These calculated values have been blurred a little, so none is exact.

Approximate HSE06 hybrid DFT binding energy (positive if they attract) (between neutral defects) for the (Hf_Al–Si_Al) defect complex in rhombohedral lanthanum aluminate (R-3c): about 0.15 eV.
Result for sample 17 of the interface between amorphous Ti₀.₅₀(Si,Ge)0.50 and the underlying Si₀.₅Ge₀.₅ with P-for-Ge substitution in the film (site 2, adjacent to 3 Ti and 3 Si), approximate HSE06+SOC level, shift of the electron barrier: 0.22 eV.
Approximate HSE06+SOC | the In₀.₁₂₅Al₀.₈₇₅As₀.₈₇₅Sb₀.₁₂₅/InₓGa₁₋ₓAs (x = 0.3125) heterojunction (substrate: In₀.₃₁₂₅Ga₀.₆₈₇₅As(001)) | hole barrier from the first layer into the second | about -0.53 eV
At the approximate HSE06 hybrid DFT level, the binding energy (positive if they attract) (between neutral defects) for the (Ga_Ge–Sn_Ge) defect complex in diamond-cubic germanium is about 0.1 eV.
[approximate HSE06+SOC] The electron barrier from the first layer into the second for the Ge/Si₁₋ₓGeₓ (x = 0.65625) heterojunction (substrate: Si₀.₁₅₆₂₅Ge₀.₈₄₃₇₅(001)) is -0.28 eV.
[approximate HSE06 hybrid DFT] The binding energy (positive if they attract) (O_As(0) + O_As(0) → O_As–O_As(0)) for the (O_As–O_As) defect complex in zinc-blende aluminum arsenide (F-43m) (remark: the host may rearrange around O_As–O_As(0)) is 1.71 eV.
Approximate r2SCAN meta-GGA unrelaxed work of separation for the amorphous HfO₂–crystalline W₃TiN₄ interface, with 7 O/nm² at the interface (remark: a learned potential made the glass): about 4.64 J/m².
At the approximate r2SCAN+rVV10 with HSE06 band edges level, the hole barrier from the lower sheet into the upper for the 2D heterostructure PtSSe/BiTeCl (remark: this method failed a lab check: barrier for holes) is about -0.91 eV.
The approximate HSE06+SOC shift of the electron barrier for Al-doped a-Ni₀.₅₀Ge₀.₅₀/Ge contact sample 3 (dopant on Ge site 4, layer 1, coordination: 2 Ni + 2 Ge) is about 0.30 eV.
Within the approximate r2SCAN meta-GGA approximation, the binding energy (positive if they attract) (Sc_Hf(-1) + W_Hf(-1) → Sc_Hf–W_Hf(-2)) for Sc on Hf's site next to W on Hf's site in HfZrO4 (Pc, an ordered alloy) takes the value about 0.04 eV.
With exchange and correlation described by approximate r2SCAN+rVV10 with HSE06 band edges, the hole barrier from the lower sheet into the upper for the 2D heterostructure SnSe₂/Bi₂Te₃ (remark: this method failed a lab check: barrier for holes) is about 1.20 eV.
Question: For the (As_C–Cᵢ) defect complex in diamond (carbon), what is the transition level above valence band (0/-1) in approximate r2SCAN meta-GGA? Answer: 3.8 eV.
Modelling Ti on Al's site next to Zn on Al's site in wurtzite AlN (P63mc) with approximate HSE06 hybrid DFT, one finds that the binding energy (positive if they attract) (Ti_Al(0) + Zn_Al(-1) → Ti_Al–Zn_Al(-1)) is 0.31 eV.
